Q: What does ML-DFT (r2SCAN) give for Ta5Si3 on H-terminated diamond(001)?
A: The specific interface energy γi is 2.7 J m-2.

Q: What does ML-DFT (r2SCAN) give for ScAl3 on InP(001)?
A: The specific interface energy γi is 0.3 J m-2.

Q: What does ML-DFT (r2SCAN) give for YCu2 on O-terminated diamond(111)?
A: The specific interface energy γi is -4.9 J m-2.

Task: estimate the ML-DFT (r2SCAN) result for MoN on InAs(110).
Answer: specific interface energy γi -2.1 J m-2

Task: estimate the ML-DFT (r2SCAN) result for RhGa on AlGaN2(10-10).
Answer: specific interface energy γi 1.9 J m-2

Q: What does ML-DFT (r2SCAN) give for RhTe2 on 4H-SiC(0001)?
A: The specific interface energy γi is 1.1 J m-2.

Q: What does ML-DFT (r2SCAN) give for Pd2Ge on GaAs(001)?
A: The specific interface energy γi is 1.0 J m-2.

Q: What does ML-DFT (r2SCAN) give for Ti2Ga on F-terminated diamond(110)?
A: The specific interface energy γi is -3.3 J m-2.

Task: estimate the ML-DFT (r2SCAN) result for LaNi3 on InP(001).
Answer: specific interface energy γi -1.5 J m-2

Task: estimate the ML-DFT (r2SCAN) result for VPt2 on 4H-SiC(000-1).
Answer: specific interface energy γi 1.1 J m-2

Task: estimate the ML-DFT (r2SCAN) result for RhSn2 on H-terminated diamond(001).
Answer: specific interface energy γi 1.0 J m-2

Q: What does ML-DFT (r2SCAN) give for V on In2AsP(001)?
A: The specific interface energy γi is -0.3 J m-2.